Estimates for ideal, clean interfaces

## film of I41/amd Sn (100) on Fm-3m Fe3Al (110)
estimated r2SCAN+rVV10 results
work of separation: 2.35 J/m^2

## Fm-3m HfN(100) on P-3m1 TiSe2(0001)
estimated r2SCAN+rVV10 results
work of separation: 1.98 J/m^2